Estimated by a model fitted to DFT

SiC (space group P63mc), Mn hopping via vacancies, 4H, on C's site, paired with a vacancy of C, charge -3 | ML-estimated r2SCAN | diffusion barrier: 4.15 eV